ML-HSE06 predicts that the Be_B defect in Ba₃(BO₃)As (P6₃/mmc, #194) (remark: further charges may be stable) has an E(0/−1) - E_VBM of 0.02 eV.
ML-r2SCAN+rVV10 with HSE06 band edges gives the B_Sn defect in Cu₂ZnSnTe₃S (Cm, #8) (remark: further charges may be stable) an E(0/−1) - E_VBM of 0.03 eV.
ML-DD-RSH-CAM gives the Li_Be defect in Zn₃BeTe₄ (P4̄3m, #215) (remark: further charges may be stable) an E(0/−1) - E_VBM of 0.09 eV.
ML-HSE06 gives the Ge_P defect in MgZn₂P₂ (P4̄m2, #115) (remark: further charges may be stable) an E(0/−1) - E_VBM of 0.22 eV.
ML-r2SCAN with HSE06 band edges gives I on S's site in ZnAl2S4 (Fd-3m) (remark: further charges may be stable) an E(0/−1) - E_VBM of 3.39 eV.
ML-r2SCAN with HSE06 band edges gives Co on Al's site in Al4SiO8 (C2/m) (remark: further charges may be stable) an E(0/−1) - E_VBM of 3.38 eV.
ML-HSE06 gives the Cu_In defect in ordered In₀.₂₅Al₀.₇₅P (P4̄3m, #215) (remark: further charges may be stable) an E(0/−1) - E_VBM of 0.53 eV.
ML-HSE06 predicts that Mg on Sc's site in YScSe3 (C2/m) (remark: further charges may be stable) has an E(0/−1) - E_VBM of 0.00 eV.
ML-HSE06 predicts that the Br_S defect in Ta₂Cr₆Cu₃AgS₁₆ (Pm, #6) (remark: further charges may be stable) has an E(0/−1) - E_VBM of 1.40 eV.
ML-DD-RSH-CAM gives Te vacancy in Sn2Te3As4Se5 (Cc) (remark: further charges may be stable) an E(0/−1) - E_VBM of 0.34 eV.
ML-HSE06 predicts that the V_O defect in YMo₂BiO₉ (C2/c, #15) (remark: further charges may be stable) has an E(0/−1) - E_VBM of 3.98 eV.
ML-r2SCAN with HSE06 band edges gives Al on Si's site in Ag2BeSiS4 (I-4) (remark: further charges may be stable) an E(0/−1) - E_VBM of 0.31 eV.